| compound | space group | system | functional | remark | result |
|---|---|---|---|---|---|
| NaPO2 | Cmce, no. 64 | (010) slab | ML-DFT-r2SCAN | - | E_vac − E_VBM 4.9 eV |
| Y3SbO7 | Cmcm, no. 63 | one yttrium and one antimony atom with their lattice sites swapped, charge: 0 | ML-DFT-r2SCAN | - | swap energy ΔE_swap for two nearby atoms 2.3 eV |
| bilayer HgPSe3 | - | - | ML-r²SCAN+rVV10 | this method failed a lab check | interlayer separation energy 0.27 J m-2 |
| CaTi2Si2 | I4/mmm | Ti migration by the interstitial mechanism, path: the easiest | ML-r²SCAN on a learned potential's paths | - | Em 0.6 eV |
| CsNdMnS3 | Cmcm, no. 63 | - | ML-DFT-HSE06 | 4f levels left out | predicted energy gap 3.1 eV |
| amorphous Si60La26Bi14 oxide | - | - | ML-r²SCAN with HSE06's shift | a learned potential made the glass; this method failed a lab check | predicted Tauc optical gap 5.0 eV |
| Sc2BAs3O12 | P63/m, no. 176 | neutral V_O center, O-rich | ML-DFT-r2SCAN | - | formation energy 2.5 eV |
| ordered Si0.75Sn0.25 | P63/mmc, no. 194 | - | ML-DFT-r2SCAN | - | average linear thermal expansion coefficient at 300 K 7 ×10⁻⁶ K⁻¹ |
| Sr3Si8P14 | P-1 | P vacancy | ML-DFT-HSE06 | further charges may be stable | (+/0) thermodynamic transition level above the valence band edge 0.9 eV |
| AgBi2O2(PO4) | P21, no. 4 | - | ML-r²SCAN+rVV10 | - | hole effective mass 4 m_e |
| CaCuYSeS2 | Cmcm, no. 63 | - | ML-DFT-HSE06 | - | predicted energy gap 2.1 eV |
| WAlB | Cmcm, no. 63 | (100) slab | ML-DFT-r2SCAN | - | work function Φ 4.3 eV |